None of the values below was calculated or measured; each is a machine-learned estimate of what the named method would yield. Some random noise has been added.

Result for the N_i defect as a nearest neighbour of Ru at an interstitial site in rutile GeO2, surrogate HSE06 level, defect-pair binding energy (all species neutral, positive for attraction): 3.73 eV.
Turning to an empty O lattice site immediately neighbouring P substituting for Hf in polar orthorhombic HfO2, the surrogate HSE06 association energy (energy released on pairing, with all species neutral) amounts to 1.2 eV.
What does surrogate r2SCAN give for the bulk-to-interface transfer energy (dopant energy at the best interface site minus that in the semiconductor) of Pt2Si on Si(110) with the Pd interstitial at the interface (remark: an idealized interface)? -1.3 eV.
In surrogate r2SCAN+rVV10, the relaxed interfacial work of separation associated with the Na(110)/TaB(111) (CrB structure) interface with F at an areal density of 13.1 nm^-2 (remark: this method has passed no lab check, and failed one on pairs that react) is 0.6 J/m².
For the binding energy (separated minus paired, all defects neutral) of N at a site normally held by Si as a nearest neighbour of an interstitial Ag atom in SiGe, ordered as zinc blende (the real alloy is random), surrogate HSE06 yields 1.21 eV.
Entry for substitutional B on the Si site at an interface site in the YAs/Si(001) stack (remark: an idealized interface): surrogate r2SCAN segregation energy = about -0.97 eV.
In the case of one Li atom in an interstitial position sitting between the Hf5Ga3 film and the Si(001) surface (remark: an idealized interface), the segregation energy (best interface site versus semiconductor bulk, negative values favour pile-up) from surrogate r2SCAN is -1.3 eV.
The surrogate HSE06 prediction for the pairwise binding energy of the nearest-neighbour pair of an interstitial Pt atom and one Zr atom in an interstitial position in SiGe, ordered as zinc blende (the real alloy is random) (remark: all defects neutral) is 0.86 eV.
We consider Ga(010) on TiO2(110) (rutile structure) with S at 10.5 atoms per nm² where the two meet (remark: this method failed a lab check: a work of adhesion's change between two substrates), for which the surrogate r2SCAN+rVV10 film-substrate work of separation (including relaxation, with the impurity remaining on the surface where it is more stable) is 0.7 J/m2.
Our surrogate r2SCAN estimate of the impurity-modified work of separation for the Cr(110)-on-TiB(101) (FeB structure) interface carrying C impurities at 7.2e14 cm⁻² (remark: not checked against measurements) is about 4.24 J/m2.
Evaluating the work of separation for In(101) in contact with La-ended X1 oxyorthosilicate-type La2SiO5(010) across an interface containing 6.5 atoms/nm² of Cl (remark: not checked against measurements) with surrogate r2SCAN gives 0.7 J/m².
For the NiB (relaxed from COD 9008947)/Si(110) interface with Li at an interstitial site (remark: an idealized interface), the surrogate r2SCAN dopant segregation energy (positive if the dopant prefers the semiconductor interior to every interface site) is -0.80 eV.
The value we adopt for the surrogate HSE06 pairing energy (isolated neutral defects minus neutral pair, positive if bound) of silicon containing substitutional Ca on the Si site and a single Y atom replacing Si as nearest neighbours is 2.11 eV.
Evaluating the association energy (energy released on pairing, with all species neutral) for a complex of the Re_Al substitutional defect and a single P atom replacing Al at nearest-neighbour separation in Al2O3 (R-3c) with surrogate HSE06 gives about 2.3 eV.
The relaxed work of separation obtained with surrogate r2SCAN for an overlayer of Tl(0001) on rock salt-type TiC(001) with 2.0 atoms of H per square nanometre at the buried interface (remark: not checked against measurements) is 0.7 J/m2.
The surrogate HSE06 prediction for the binding energy of the N_P substitutional defect immediately neighbouring the Si-on-P substitution in zinc-blende GaP (remark: all defects neutral) is about 0.42 eV.
Next is the first-neighbour pair formed by vanadium substituting for Sn and substitutional Si on the O site in SnO2, where surrogate HSE06 puts the neutral binding energy (referenced to the two isolated neutral defects, positive if pairing is favoured) at 1.3 eV.
Next is Zn on the Si sublattice in the interfacial region of Hf (hcp)/Si(110) (remark: an idealized interface), where surrogate r2SCAN puts the segregation energy (energy change on moving the dopant from inside the semiconductor to its most stable interface site) at about -1.90 eV.
